Machine-learning estimates, not calculations

1. P6/mmm FeSn (10-10)/Pm-3m SmRh (100) interface: ML-estimated r2SCAN+rVV10 interfacial work of separation 3.4 J/m²